# Estimates from a network trained on simulations for possibly hypothetical materials

compound; space group; case; functional; result
Nb-Rh-Tl compound NbRhTl; I4mm; -; ML-DFT-r2SCAN; formation energy E_f calculated with spin–orbit coupling (SOC) -0.1 eV atom⁻¹
K₂IrTeCl₅; P-4m2; temperature: 300 K; ML-r2SCAN+rVV10; phonon frequency below which 90% of the heat is carried 85 cm-1
S₁₇H₁₅PtF₂N₂O₂; P-1; -; ML-r2SCAN+rVV10 shifted to the HSE06 gap; long-wavelength birefringence 0.3
cadmium zinc sulfide CdZn₂S₂; C2/m; -; ML-r2SCAN+rVV10 shifted to the HSE06 gap; long-wavelength birefringence 0.3
gadolinium thallium silver selenide GdTl₂AgSe₃; P-1; -; ML-r2SCAN shifted to the HSE06 gap; optical absorption edge at 1 μm⁻¹ (direct transitions only) 2.0 eV
F-43m ZnSe(110) on Pm-3m NdCd(110); -; -; ML-r2SCAN+rVV10; minimum interfacial distance 2.7 Å
nickel hafnium telluride NiHf₃Te₆; R-3; -; ML-DFT-r2SCAN; minimum principal-axis bare plasma energy ħω_p,min 1.6 eV
Ga2Zr3O8; C2/m; -; ML-DFT-r2SCAN; E_ZPE 65 meV atom⁻¹
strontium silver nickel oxide Sr₂AgNiO₆; R3; -; ML-DFT-r2SCAN; phonon free energy Fph(100 K) 50 meV atom⁻¹
radium tin fluoride RaSnF₆; R-3; -; ML-DFT-r2SCAN; average phonon frequency 256 cm-1
Mn-Sc-Pt compound Mn₃ScPt₁₂; P4/mmm; -; ML-DFT-r2SCAN; DOS at the Fermi level 0.7 per eV per atom
Co-Re compound CoRe₂; Cmcm; -; ML-DFT-r2SCAN; B/G ratio 2.0